These calculated values have been blurred a little, so none is exact

approximate HSE06 predicts that Al on Hf's site next to a vacancy of O in polar orthorhombic HfO2 has a complex binding energy, Al_Hf(-1) + v_O(+2) → Al_Hf–v_O(+1) of 1.57 eV.

approximate HSE06 gives Si on Al's site next to interstitial H in α-Al2O3 a binding energy (positive if they attract) (Si_Al(0) + H_i(-1) → Si_Al–H_i(-1)) of 1.69 eV.

approximate HSE06 predicts that the 1NN complex of N on the O sublattice with Ta substituting for Hf in HfZrO4 in Pc (an ordered alloy) has a +4/+3 charge-state transition energy above the VBM of 1.67 eV.

approximate HSE06 gives the F_O-W_In complex in InGaZnO4 in P2/m (an ordered alloy) a transition level above valence band (+3/+2) of 2.29 eV.

approximate HSE06 predicts that a nearest-neighbor pair of a H_i interstitial and substitutional C on the Si sublattice in 4H-SiC has a thermodynamic 0/-1 level above the valence band of 2.75 eV.

approximate HSE06 predicts that Al on Zr's site next to Cl on O's site in monoclinic ZrO2 (remark: the host may rearrange around Al_Zr–Cl_O(+4)) has a thermodynamic +4/0 level above the valence band of 0.35 eV.

approximate HSE06 predicts that interstitially diffusing N [+1] in Si in Fd-3m (diamond-cubic) (remark: The lowest form's or the saddle's largest moves, in the smaller cell and then in HSE06, add up to over 0.8 Å, so HSE06's value is less sure) has a migration barrier (along [0 1 1]) of 1.28 eV.

approximate HSE06 gives F on interstitial sites in the +1 charge state in β-Ga2O3 (remark: The lowest form's or the saddle's largest moves, in the smaller cell and then in HSE06, add up to over 0.8 Å, so HSE06's value is less sure; At the highest saddle the closed shell isn't the lowest electronic state) a rate-limiting migration barrier (along [0 1 0]) of 2.07 eV.

approximate HSE06 gives a missing Al atom in wurtzite AlN in P63mc (remark: v_Al can rearrange into a lower defect) a thermodynamic charge transition level (-1/-2) from the valence band of 2.53 eV.

approximate HSE06 gives the V_In defect immediately neighbouring S at a site normally held by P in zinc-blende InP in F-43m (remark: S_P–v_In(+4) can rearrange into a lower defect; the host may rearrange around S_P–v_In(+4); S_P–v_In(+1) can rearrange into a lower defect; S_P–v_In can rearrange into a lower defect; at or just beyond a band edge in HSE06) a +4/+1 level relative to the VBM of -0.14 eV.

approximate HSE06 predicts that a nearest-neighbor pair of a Zn_In substitution and tin at an indium site in bixbyite In2O3 (remark: the host may rearrange around Zn_In(+1)) has a binding energy (positive if they attract) (Fermi level at the host's own trapped hole's level) of -0.51 eV.

approximate HSE06 gives the Mn_Ga-Sn_Ga complex in wurtzite GaN an energy lowering upon pairing, Mn_Ga(0) + Sn_Ga(+1) → Mn_Ga–Sn_Ga(+1) of 0.42 eV.